Learned estimates of DFT results for real and hypothetical materials (not simulated directly):

[ML-r²SCAN] largely disordered CdRh on amorphous ZrO2 with 4.5 O/nm² between them (remark: a learned potential made the glass; this method failed a lab check): Φm,eff = 5.20 eV
[ML-HSE06 + SOC] Al0.5Ga0.5As0.625P0.375/ZnS1−xSex (x = 0.375) heterojunction grown on GaAs(001) (remark: this method failed a lab check): hole barrier from Al0.5Ga0.5As0.625P0.375 into ZnS0.625Se0.375 = 0.80 eV
[an ML model of the study of adsorption in HSE06+D4 (starting from r2SCAN's structures)] ScGd4N (C2/c), (1 0 0)-oriented surface: adsorption energy of chlorine from HSE06 with the D4 dispersion correction = -3.36 eV
[ML-r²SCAN] SnCoFeZn (F-43m): G = 45.8 GPa
[ML-r²SCAN] RbLi5Nb6O12 (P-3), (10-11) surface, from the bulk band edges: IP = 2.99 eV
[ML-r2SCAN with HSE06 band edges] Ca2BiO2(AsO4) (Cmc21), Sn_{Bi} (remark: further charges may be stable): (0/+1) donor level above the valence band = 2.06 eV
[ML-G0W0 with spin-orbit coupling] Ag2MgSnSe2S2 (Pc): estimated band gap = 1.74 eV
[an ML model of a dielectric-dependent hybrid + SOC] Ba0.5Sr0.5Sn0.5Ti0.5O3/PbTiO3 heterojunction grown on CaTiO3(001) (remark: this method failed a lab check): electron barrier from Ba0.5Sr0.5Sn0.5Ti0.5O3 into PbTiO3 = -1.40 eV
[ML-r2SCAN+U] Yb(OH)3 (R-3): estimated band gap = 1.63 eV
[ML-HSE] Lu6AlO6N3 (Cmcm), (0 1 1)-oriented surface, from the bulk band edges: IP = 5.03 eV
[ML-r2SCAN with HSE06's shift] amorphous silicon boron calcium oxide (B/(Si+B+Ca) = 0.34, Ca/(Si+B+Ca) = 0.22) (remark: a learned potential made the glass; this method failed a lab check): estimated optical band gap (Tauc) = 6.97 eV
[ML-r²SCAN] Cu3TaSe2S2 (Pmn21), (1 0 0)-oriented surface, from the bulk band edges: IP = 5.04 eV
[ML-r2SCAN+rVV10, quasi-harmonic to first order] Mg2SiGeAu4S8 (Pmn21): r²SCAN orientation-averaged coefficient of linear thermal expansion at room temperature = 8.4 ×10⁻⁶ K⁻¹
[ML-r2SCAN with HSE06's shift] amorphous Hf52Al48 oxynitride with 11% N (remark: a learned potential made the glass; this method failed a lab check): estimated optical band gap (Tauc) = 4.63 eV
[ML-r²SCAN] amorphous As68Sc32 oxide (remark: a learned potential made the glass): estimated electronic band gap taking tail states into account = 3.57 eV
[ML-r2SCAN+U and HSE06] MnCr2TeO8 (Cmmm): electronic contribution to the dielectric constant = 5.58
[ML-GGA-PBEsol] Ti10Ge5As6P6 (Cmce): G = 82 GPa
[ML-r²SCAN] Co3Ba electrode on a-Al2O3 (remark: a learned potential made the glass): unrelaxed work of separation = 1.59 J m⁻²
[ML-r2SCAN+rVV10] amorphous indium germanium silicon oxide (Ge/(In+Ge+Si) = 0.17, Si/(In+Ge+Si) = 0.13) (remark: a learned potential made the glass): modulus of elasticity = 96 GPa
[ML-r²SCAN] Pd9Pt2Au (P4/mmm): bulk modulus B = 192 GPa
[ML-r2SCAN with HSE06 band edges] Ca4Ta2O9 (P21/c), Ta_{Ca}, at the chemical potential limit most favorable to the defect (remark: further charges may be stable): midgap formation energy = -2.67 eV
[ML-r²SCAN] CdHgO2 (R-3m), (10-11) surface: IP = 5.47 eV
[ML-r²SCAN] Hf5CuV3 (P63/mcm): formation energy = 0.01 eV/atom
[ML-r²SCAN] RbAu(IO3)4 (C2): formation energy = -0.44 eV/atom
[ML-HSE] TiGa4CuSe8 (Pmma): estimated band gap = 0.99 eV
[ML-r²SCAN] amorphous Te-As-Sb (36 at.% As and 20 at.% Sb, balance Te) (remark: a learned potential made the glass): static dielectric constant ε0 = 33.0
[ML-HSE] amorphous Mg64Si36 oxynitride with 17% N (remark: a learned potential made the glass): estimated electronic band gap taking tail states into account = 4.15 eV
[ML-r²SCAN] ScCrTeO6 (P-31c): εs = 14.0
[ML-r²SCAN] CaAl3Si2 (C2/m): unscreened plasma frequency = 3.79 eV
[ML-r²SCAN] TaNb15N19 (P3m1): unscreened plasma frequency ωp from the r²SCAN functional = 2.72 eV
[ML-r²SCAN] RhTc electrode on a-SiO2 (remark: a learned potential made the glass): unrelaxed work of separation = 0.84 J m⁻²
[ML-GGA-PBEsol] Ca2MgRh2Sn3 (Cm), (1 1 0)-oriented surface: workfunction = 3.25 eV